Estimates for ideal, clean interfaces

compound, functional, remark, separation work [J/m^2]
Nb3S4(10-10)/lead sesquioxide (10-1) interface, ML-r2SCAN+rVV10, this method failed a lab check: work of separation, 2.75